Surrogate-model predictions for possibly hypothetical materials (not first-principles results):

With ML-r2SCAN+rVV10 with HSE06 band edges, we obtain for monolayer Bi2Se3 on Cd(10-10) (remark: this method failed a lab check) a barrier height Φ_Bn of -0.84 eV. Calculations on the ZrSiSe/ML BiOBr contact with ML-r2SCAN+rVV10 with HSE06 band edges (remark: this method failed a lab check) yield a barrier height Φ_Bn of 0.06 eV. With ML-r2SCAN+rVV10 with HSE06 band edges, we obtain for the PtTe/ML HfS2 contact (remark: this method failed a lab check) a barrier height Φ_Bn of 0.28 eV. With ML-r2SCAN+rVV10 with HSE06 band edges, we obtain for monolayer BiOBr on HfN(100) (remark: this method failed a lab check) a barrier height Φ_Bn of -0.89 eV. With ML-r2SCAN+rVV10 with HSE06 band edges, we obtain for the Co(10-10)/ML Bi2Se3 contact (remark: this method failed a lab check) a barrier height Φ_Bn of -0.58 eV. With ML-r2SCAN+rVV10 with HSE06 band edges, we obtain for the VTe2/ML MoSSe (Se side down) contact (remark: this method failed a lab check) a barrier height Φ_Bn of 1.19 eV. With ML-r2SCAN+rVV10 with HSE06 band edges, we obtain for the Pt(110)/ML BiOBr contact (remark: this method failed a lab check) a barrier height Φ_Bn of -0.24 eV. Calculations on the graphite/ML BiOI contact with ML-r2SCAN+rVV10 with HSE06 band edges (remark: this method failed a lab check) yield a barrier height Φ_Bn of -0.15 eV. With ML-r2SCAN+rVV10 with HSE06 band edges, we obtain for the Sb(0001)/ML WS2 contact (remark: this method failed a lab check) a barrier height Φ_Bn of 0.40 eV. Calculations on the Tl(10-10)/ML ZrNCl contact with ML-r2SCAN+rVV10 with HSE06 band edges (remark: this method failed a lab check) yield a barrier height Φ_Bn of 0.13 eV. With ML-r2SCAN+rVV10 with HSE06 band edges, we obtain for monolayer PbI2 on Mo(100) (remark: this method failed a lab check) a barrier height Φ_Bn of 1.17 eV. Calculations on monolayer WSi2N4 on Ru(10-11) with ML-r2SCAN+rVV10 with HSE06 band edges (remark: this method failed a lab check) yield a barrier height Φ_Bn of 0.61 eV. Calculations on the Rh(111)/ML ZrS2 contact with ML-r2SCAN+rVV10 with HSE06 band edges (remark: this method failed a lab check) yield a barrier height Φ_Bn of 0.64 eV. Calculations on the CoSi2(110)/ML MoSe2 contact with ML-r2SCAN+rVV10 with HSE06 band edges (remark: this method failed a lab check) yield a barrier height Φ_Bn of 0.68 eV. With ML-r2SCAN+rVV10 with HSE06 band edges, we obtain for monolayer GaS on As(0001) (remark: this method failed a lab check) a barrier height Φ_Bn of 0.76 eV. Calculations on the IrO2(110)/ML Sb2Te3 contact with ML-r2SCAN+rVV10 with HSE06 band edges (remark: this method failed a lab check) yield a barrier height Φ_Bn of 0.07 eV. With ML-r2SCAN+rVV10 with HSE06 band edges, we obtain for the Pt(111)/ML WSe2 contact (remark: this method failed a lab check) a barrier height Φ_Bn of 1.17 eV. Calculations on the NiSi2(111)/ML WSe2 contact with ML-r2SCAN+rVV10 with HSE06 band edges (remark: this method failed a lab check) yield a barrier height Φ_Bn of 0.94 eV. With ML-r2SCAN+rVV10 with HSE06 band edges, we obtain for monolayer PbI2 on TiS2 (remark: this method failed a lab check) a barrier height Φ_Bn of 1.69 eV. With ML-r2SCAN+rVV10 with HSE06 band edges, we obtain for the Pt(111)/ML HfSe2 contact (remark: this method failed a lab check) a barrier height Φ_Bn of 0.49 eV. With ML-r2SCAN+rVV10 with HSE06 band edges, we obtain for the ZrSiS/ML PdSe2 contact (remark: this method failed a lab check) a barrier height Φ_Bn of 1.10 eV. With ML-r2SCAN+rVV10 with HSE06 band edges, we obtain for the Hf(0001)/ML Bi2Te3 contact (remark: this method failed a lab check) a barrier height Φ_Bn of -0.67 eV. Calculations on the Cu(110)/ML InSe contact with ML-r2SCAN+rVV10 with HSE06 band edges (remark: this method failed a lab check) yield a barrier height Φ_Bn of 0.18 eV. Calculations on the IrTe2/ML HfS2 contact with ML-r2SCAN+rVV10 with HSE06 band edges (remark: this method failed a lab check) yield a barrier height Φ_Bn of 0.31 eV. Calculations on the Ti3C2Cl2/ML MoSe2 contact with ML-r2SCAN+rVV10 with HSE06 band edges (remark: this method failed a lab check) yield a barrier height Φ_Bn of 0.82 eV. With ML-r2SCAN+rVV10 with HSE06 band edges, we obtain for the AuAl2(111)/ML PtTe2 contact (remark: this method failed a lab check) a barrier height Φ_Bn of 0.79 eV. With ML-r2SCAN+rVV10 with HSE06 band edges, we obtain for monolayer WSe2 on Ti(10-11) (remark: this method failed a lab check) a barrier height Φ_Bn of 0.78 eV. Calculations on the ZrTe2/ML TiS3 contact with ML-r2SCAN+rVV10 with HSE06 band edges (remark: this method failed a lab check) yield a barrier height Φ_Bn of 0.42 eV. With ML-r2SCAN+rVV10 with HSE06 band edges, we obtain for monolayer antimonene on ZrN(100) (remark: this method failed a lab check) a barrier height Φ_Bn of 0.52 eV. Calculations on the W(111)/ML PdS2 contact with ML-r2SCAN+rVV10 with HSE06 band edges (remark: this method failed a lab check) yield a barrier height Φ_Bn of 1.31 eV. With ML-r2SCAN+rVV10 with HSE06 band edges, we obtain for the CoSi2(111)/ML GaTe contact (remark: this method failed a lab check) a barrier height Φ_Bn of 1.27 eV. With ML-r2SCAN+rVV10 with HSE06 band edges, we obtain for the Ru(0001)/ML WSi2N4 contact (remark: this method failed a lab check) a barrier height Φ_Bn of 0.99 eV.